Within ML-r2SCAN, Pt4GaC2S (space group P-6m2, #187) is found to have a bulk over shear modulus of 4.0. Ba2PbSe (space group Cmcm, #63) was studied in ML-r2SCAN+rVV10, where its estimated band gap with spin-orbit coupling equals 0.0 eV. Sr2Cd2In2Se3S7 (space group C2) was studied in ML-r2SCAN, where its elastic constant (C44) equals 17 GPa. CuAg4 (space group I4/mmm, #139) was studied in ML-r2SCAN, where its permittivity at 633 nm (ε1) equals -14.